Output of a DFT surrogate for possibly hypothetical materials

Ca3TeO6 (space group R3) | ML-r2SCAN+U and HSE06 | largest longitudinal piezoelectric stress constant: 0.58 C m⁻²
VRuZn₂O₆ (space group P1) | ML-r2SCAN+U and HSE06 | largest longitudinal piezoelectric stress constant: 2.27 C m⁻²